* amorphous Si0.6Sr0.4O0.97N0.42 on Ge: ML-r²SCAN with hybrid band edges (remark: a learned potential made the glass; this method failed a lab check) electron barrier 2.9 eV